| Compound | Space group | Case | Theory | Result |
|---|---|---|---|---|
| Co(0001)/ML SnSe | - | - | ML-r2SCAN+rVV10 | work of adhesion W_adh for rigid separation 2.30 J m-2 |
| Cu4Sb | #2 | (20-1) facet | ML-DFT (r2SCAN) | surface energy γ 0.76 J m-2 |